Estimates, from a fitted model

For each compound: ML-estimated tensile modulus [GPa]; ML-estimated incompressibility [GPa]; ML-estimated Debye temperature [K]; ML-estimated heat of formation [eV/atom]
CuYbSb is 90, 65, 236, -0.71
LaAl₂.₅₁Ni₂.₄₉ is 120, 96, 359, -0.57
Zn0.97Mg0.03GaNiO4 is 170, 191, 492, -1.79
Hf2GeC is 250, 190, 376, -0.92
NbSm₃SrTeO₁₁ is 180, 142, 440, -3.10
Hf₀.₀₃Zr₀.₉₇Se₂ is 57, 35.8, 218, -1.51
Al2Gd2NdO7 is 260, 179, 538, -3.71
Al₀.₈Co₃.₁₆La₃.₁₆W₀.₈₈ is 70, 69, 208, -0.15
Sn2SC is 64, 49.9, 222, -0.03
Pt₀.₁₅Hf₀.₈₅C₀.₉₇ is 370, 254, 491, -0.95
O₈SbSc₂Ta is 240, 196, 548, -3.07
Al5IrPd4 is 190, 172, 353, -0.90
Sn₂Sb is 64, 48.2, 194, -0.07
Mn₃Yb (R-3m) is 120, 70, 290, -0.12
Pr₀.₆Eu₂.₄Ga₅O₁₂ is 190, 158, 460, -2.78
PrGa3 is 100, 69, 282, -0.61